# Machine-learning estimates for materials that may not exist (not simulated directly)

formula, space group, functional, remark, result
ZrZn2–O-terminated diamond(100) interface, -, ML-r2SCAN with HSE06 band edges, this method failed a lab check, barrier height ΦBn 3.24 eV
Hf3Sr5 (10-12), "P63/mcm, #193", ML-r2SCAN+rVV10, -, γ_surf 0.58 J m-2